These calculated values have been blurred a little, so none is exact

approximate HSE06 predicts that F on O's site next to Mg on Ga's site in beta-Ga2O3 (C2/m) has an E_bind (positive = bound) for neutral pair from neutral constituents of 4.36 eV.

approximate HSE06 gives the v(O)-Ta(Sn) associate in rutile stannic oxide an E_bind (positive = bound) for (Ta(Sn)–v(O)) (q = +1) formed from Ta(Sn) (q = +1) + v(O) (q = 0) of -0.35 eV.

approximate HSE06 gives the Cd(Ga)-As(N) associate in gallium(III) nitride (remark: As_N–Cd_Ga can rearrange into a lower defect) an E_bind (positive = bound) for (As(N)–Cd(Ga)) (q = +1) formed from As(N) (q = +1) + Cd(Ga) (q = 0) of 1.13 eV.

approximate HSE06 predicts that the Hf(Si)-Al(Si) associate in beta-silicon nitride has an E_bind (positive = bound) for (Al(Si)–Hf(Si)) (q = -1) formed from Al(Si) (q = -1) + Hf(Si) (q = 0) of -0.66 eV.

approximate HSE06 predicts that the O(i)-Cl(O) associate in alpha-aluminum oxide has an E_bind (positive = bound) for (Cl(O)–O(i)) (q = +1) formed from Cl(O) (q = +1) + O(i) (q = 0) of 0.83 eV.

approximate HSE06 gives the Li(i)-Si(Hf) associate in monoclinic hafnia an E_bind (positive = bound) for Fermi energy at mid-gap of 0.86 eV.

approximate HSE06 gives the O(i)-C(Si) associate in silicon an E_bind (positive = bound) for neutral pair from neutral constituents of 0.43 eV.

approximate HSE06 predicts that the W(Hf)-Sr(Hf) associate in ordered Hf0.5Zr0.5O2 (No. 7) (an ordered alloy) (remark: some electrons of Sr_Hf–W_Hf(-6) may be the host's own; Sr_Hf–W_Hf(-6) may not be converged; some electrons of W_Hf(-4) may be the host's own) has an E_bind (positive = bound) for (Sr(Hf)–W(Hf)) (q = -6) formed from Sr(Hf) (q = -2) + W(Hf) (q = -4) of -0.85 eV.

approximate HSE06 predicts that the v(Al)-Mg(Al) associate in rhombohedral perovskite LAO has an E_bind (positive = bound) for (Mg(Al)–v(Al)) (q = -4) formed from Mg(Al) (q = -1) + v(Al) (q = -3) of -0.28 eV.

approximate HSE06 predicts that the H(i)-Cl(S) associate in 2H-molybdenum disulphide (No. 194) has an E_bind (positive = bound) for (Cl(S)–H(i)) (q = -1) formed from Cl(S) (q = 0) + H(i) (q = -1) of 0.41 eV.

approximate HSE06 predicts that the v(Zn)-Ag(Zn) associate in zincblende zinc sulphide (remark: Ag_Zn–v_Zn can rearrange into a lower defect) has an E_bind (positive = bound) for (Ag(Zn)–v(Zn)) (q = -1) formed from Ag(Zn) (q = -1) + v(Zn) (q = 0) of 0.51 eV.

approximate HSE06 predicts that the Y(Hf)-N(O) associate in zircon-type hafnium orthosilicate (remark: N_O–Y_Hf(+4) may not be converged; the host may rearrange around N_O–Y_Hf(+4); N_O(+5) may not be converged; the host may rearrange around N_O(+5)) has an E_bind (positive = bound) for (N(O)–Y(Hf)) (q = +4) formed from N(O) (q = +5) + Y(Hf) (q = -1) of 2 eV.

approximate HSE06 gives F on O's site next to N on O's site in α-quartz GeO2 (P3121) (remark: F_O–N_O(+1) has rearranged away from the named sites) an E_bind (positive = bound) for (F(O)–N(O)) (q = +1) formed from F(O) (q = +1) + N(O) (q = 0) of 0.51 eV.

approximate HSE06 predicts that the Si(Al)-Sc(Al) associate in aluminum nitride has an E_bind (positive = bound) for (Sc(Al)–Si(Al)) (q = 0) formed from Sc(Al) (q = 0) + Si(Al) (q = +1) + e⁻ of 0.39 eV.

approximate HSE06 predicts that the P(In)-Mg(In) associate in indium(III) phosphide has an E_bind (positive = bound) for (Mg(In)–P(In)) (q = 0) formed from Mg(In) (q = -1) + P(In) (q = +1) of 0.75 eV.

approximate HSE06 predicts that the Ti(In)-Sn(In) associate in cubic indium(III) oxide has an E_bind (positive = bound) for neutral pair from neutral constituents of -0.49 eV.